Learned estimates of DFT results for materials that may not exist (not first-principles results).

Q: What does ML-DFT-r2SCAN give for LaPtSn (space group #190)?
A: The phonon-limited resistivity at 300 K is 79 μΩ cm.

Task: estimate the ML-HSE06+D3 result for Zn2OSe (space group #160).
Answer: static dielectric constant 10.0

Q: What does ML-DFT-r2SCAN give for Hf3Al2SiN(100) surface (space group #227)?
A: The surface energy is 1.90 J/m2.

Q: What does ML-HSE06 + SOC give for Ge0.875Sn0.125/Si0.5Ge0.5 grown on Ge0.9Sn0.1(110) (remark: this method failed a lab check)?
A: The electron barrier from the first layer into the second is 0.03 eV.

Task: estimate the ML-DFT-HSE06 result for BaMn3S4 (space group #62).
Answer: predicted band gap 3.02 eV

Q: What does an ML model of a dielectric-dependent hybrid + SOC give for CaSnO3/SrZr0.25Ti0.75O3 grown on SrTiO3(001) (remark: this method failed a lab check)?
A: The hole barrier from the first layer into the second is -0.81 eV.

Task: estimate the ML-DFT-r2SCAN result for Y2AgAl3 (space group #25).
Answer: plasma frequency 4.27 eV

Q: What does ML-DFT-r2SCAN give for BaAl3InO7 (space group #1) (remark: without LO-TO splitting)?
A: The highest zone-center phonon frequency is 887 cm-1.

Task: estimate the ML-r2SCAN+rVV10 result for amorphous Al49Si30P21 oxide (remark: a learned potential made the glass).
Answer: Young's modulus 81 GPa

Q: What does ML-DFT-r2SCAN give for one niobium and one silver atom with their lattice sites swapped in NbIrAg (space group #2) (charge: 0)?
A: The energy to exchange two nearby atoms is 1.48 eV.

Q: What does ML-r2SCAN+rVV10 give for Ga3TeI4Cl3 (space group #156)?
A: The bulk modulus is 12.6 GPa.

Q: What does ML-r2SCAN+rVV10 give for a neutral magnesium monovacancy in ordered Mg0.5Zn0.5Te (space group #160) (magnesium-rich environment)?
A: The formation energy is 3.99 eV.